Ni2F3 [P6_3/mcm]; ML-DFT-r2SCAN; strongest infrared line's intensity 357 km/mol